formula, method, remark, work of separation [J/m^2]
Sb (0001) coating on Sr-terminated SrZrO3 (010) (orthorhombic perovskite type), ML-r²SCAN+rVV10, this method failed a lab check, 0.35
Ag (001) coating on GeO2 (100) (rutile structure), ML-r²SCAN+rVV10, this method failed a lab check, 0.67
CoAl (110) coating on C-terminated Ti3AlC (001) (antiperovskite type), ML-r²SCAN+rVV10, this method failed a lab check, 3.53
CoAl (110) coating on CaF2 (111) (fluorite type), ML-r²SCAN+rVV10, this method failed a lab check, 0.40
Sb (0001) coating on YF3 (111) (β-YF3 type), ML-r²SCAN+rVV10, this method failed a lab check, 0.26
CuAu(101) on TaB(101) (CrB structure), ML-r²SCAN+rVV10, this method failed a lab check, 3.19
Re (0001) coating on Pt-terminated PtCoO2 (0001) (delafossite type), ML-r²SCAN+rVV10, this method failed a lab check, 6.25
Cu (111) coating on C-terminated Ti3AlC (001) (antiperovskite type), ML-r²SCAN+rVV10, this method failed a lab check, 3.12
Ag (111) coating on Mg-terminated KMgF3 (001) (cubic perovskite type), ML-r²SCAN+rVV10, this method failed a lab check, 0.46
CoAl (110) coating on B-terminated NbB2 (0001) (aluminium diboride type), ML-r²SCAN+rVV10, this method failed a lab check, 3.96
RuAl (110) coating on BaO-terminated BaTiO3 (001) (cubic perovskite type), ML-r²SCAN+rVV10, this method failed a lab check, 0.75
Rh (001) coating on LaB6 (111) (calcium hexaboride type), ML-r²SCAN+rVV10, this method failed a lab check, 3.69
RuAl (110) coating on ZnO (10−10) (wurtzite type), ML-r²SCAN+rVV10, this method failed a lab check, 1.92
Sn (100) coating on CaF2 (110) (fluorite type), ML-r²SCAN+rVV10, this method failed a lab check, 0.33
Pb (001) coating on Ca-terminated CaZrO3 (010) (orthorhombic perovskite type), ML-r²SCAN+rVV10, this method failed a lab check, 0.52
Au (001) coating on SrMoO4 (112) (scheelite type), ML-r²SCAN+rVV10, this method failed a lab check, 0.57